Estimates for ideal, clean interfaces

According to estimated r2SCAN+rVV10, Al (001) deposited on KBr (110) (rock salt structure) (remark: this method failed a lab check: a work of adhesion's change between two substrates) has a W$_{sep}$ of 0.28 J m-2.
According to estimated r2SCAN+rVV10, TiAl (101) [P4/mmm]/Au (110) [Fm$\bar{3}$m] has a W$_{sep}$ of 3.17 J m-2.
At the estimated r2SCAN+rVV10 level, VIr$_3$ (111) [Pm$\bar{3}$m]/Bi (0001) [R$\bar{3}$m] shows a W$_{sep}$ of 1.56 J m-2.
At the estimated r2SCAN+rVV10 level, In (110) [I4/mmm]/KAlF$_4$ (001) [P4/mbm] (remark: this method failed a lab check: work of separation) shows a W$_{sep}$ of 0.17 J m-2.
At the estimated r2SCAN+rVV10 level, CsPbF$_3$ (100) [Pm$\bar{3}$m]/BaWO$_4$ (112) [I4$_1$/a] shows a W$_{sep}$ of 0.51 J m-2.
According to estimated r2SCAN+rVV10, NbN (100) [Fm$\bar{3}$m]/Mo$_2$B (101) [I4/mcm] has a W$_{sep}$ of 3.77 J m-2.
According to estimated r2SCAN+rVV10, Cu (111) [Fm$\bar{3}$m]/ErMg (100) [Pm$\bar{3}$m] has a W$_{sep}$ of 2.83 J m-2.
At the estimated r2SCAN+rVV10 level, Hf (0001) [P6$_3$/mmc]/CuGaS$_2$ (103) [I$\bar{4}$2d] (remark: this method failed a lab check: work of separation) shows a W$_{sep}$ of 3.04 J m-2.
At the estimated r2SCAN+rVV10 level, LuRh$_2$ (100) [Fd$\bar{3}$m]/BN (0001) [P6$_3$/mmc] (remark: this method failed a lab check: work of separation) shows a W$_{sep}$ of 0.77 J m-2.
According to estimated r2SCAN+rVV10, ZrTe$_2$ (0001) [P$\bar{3}$m1]/WC (10$\bar{1}$0) [P$\bar{6}$m2] has a W$_{sep}$ of 0.49 J m-2.
According to estimated r2SCAN+rVV10, WC (10$\bar{1}$0) [P$\bar{6}$m2]/TaNi$_3$ (010) [Pmmn] has a W$_{sep}$ of 4.84 J m-2.
At the estimated r2SCAN+rVV10 level, ScPd$_3$ (100) [Pm$\bar{3}$m]/Ni$_3$S$_2$ (10$\bar{1}$1) [R32] shows a W$_{sep}$ of 2.71 J m-2.
According to estimated r2SCAN+rVV10, Li(110) on Sr-ended SrHfO3(010) (orthorhombic perovskite structure) (remark: this method failed a lab check: a work of adhesion's change between two substrates) has a W$_{sep}$ of 0.96 J m-2.
According to estimated r2SCAN+rVV10, MoGe$_2$ (001) [Pnma]/MgAu (110) [Pm$\bar{3}$m] has a W$_{sep}$ of 2.21 J m-2.
According to estimated r2SCAN+rVV10, ZrRu (110) [Pm$\bar{3}$m]/Hf$_2$Si (211) [I4/mcm] has a W$_{sep}$ of 3.99 J m-2.
At the estimated r2SCAN+rVV10 level, VTc (110) [Pm$\bar{3}$m]/Rh (100) [Fm$\bar{3}$m] shows a W$_{sep}$ of 5.69 J m-2.
At the estimated r2SCAN+rVV10 level, HfIr$_3$ (111) [Pm$\bar{3}$m]/Li (111) [Im$\bar{3}$m] shows a W$_{sep}$ of 2.78 J m-2.
According to estimated r2SCAN+rVV10, Rh (111) deposited on TaC (001) (rock salt structure) (remark: this method has passed no lab check, and failed one on pairs that react) has a W$_{sep}$ of 3.9 J m-2.
According to estimated r2SCAN+rVV10, P-3m1 Sb2Te(0001) on Pm-3m Cu3Au(110) has a W$_{sep}$ of 1.34 J m-2.
According to estimated r2SCAN+rVV10, ZrGe$_2$ (010) [Cmcm]/PtSe$_2$ (0001) [P$\bar{3}$m1] has a W$_{sep}$ of 1.36 J m-2.
At the estimated r2SCAN+rVV10 level, Ni$_3$S$_2$ (01$\bar{1}$2) [R32]/ScSb (100) [Fm$\bar{3}$m] shows a W$_{sep}$ of 1.79 J m-2.
According to estimated r2SCAN+rVV10, Hf$_2$Te (100) [C2/m]/MgPd (110) [Pm$\bar{3}$m] has a W$_{sep}$ of 1.87 J m-2.
According to estimated r2SCAN+rVV10, LaPb$_3$ (110) [Pm$\bar{3}$m]/Ca$_4$Bi$_2$O (001) [I4/mmm] (remark: this method failed a lab check: work of separation) has a W$_{sep}$ of 0.78 J m-2.
At the estimated r2SCAN+rVV10 level, Au (100) [Fm$\bar{3}$m]/TiRe (110) [Pm$\bar{3}$m] shows a W$_{sep}$ of 4.09 J m-2.
According to estimated r2SCAN+rVV10, NbP (001) [I4$_1$md]/NbB$_2$ (10$\bar{1}$1) [P6/mmm] has a W$_{sep}$ of 3.82 J m-2.
According to estimated r2SCAN+rVV10, HfTe$_2$ (0001) [P$\bar{3}$m1]/CuInSe$_2$ (110) [I$\bar{4}$2d] (remark: this method failed a lab check: work of separation) has a W$_{sep}$ of 0.21 J m-2.
According to estimated r2SCAN+rVV10, Pm-3m FeNi3(111) on Fm-3m BaF2(110) (remark: this method failed a lab check: work of separation) has a W$_{sep}$ of 0.6 J m-2.
At the estimated r2SCAN+rVV10 level, TaN (11$\bar{2}$0) [P$\bar{6}$2m]/NbN (10$\bar{1}$0) [P$\bar{6}$m2] shows a W$_{sep}$ of 2.34 J m-2.
At the estimated r2SCAN+rVV10 level, Zr$_2$Ni (101) [I4/mcm]/Tc (10$\bar{1}$1) [P6$_3$/mmc] shows a W$_{sep}$ of 4.96 J m-2.
According to estimated r2SCAN+rVV10, Nb$_3$B$_4$ (001) [Immm]/GaSe (0001) [P$\bar{6}$m2] (remark: this method failed a lab check: work of separation) has a W$_{sep}$ of 1.17 J m-2.
At the estimated r2SCAN+rVV10 level, Er (10$\bar{1}$0) [P6$_3$/mmc]/RbI (100) [Fm$\bar{3}$m] (remark: this method failed a lab check: work of separation) shows a W$_{sep}$ of 0.39 J m-2.
At the estimated r2SCAN+rVV10 level, ScS (100) [Fm$\bar{3}$m]/Ni$_3$B (011) [Pnma] shows a W$_{sep}$ of 2.51 J m-2.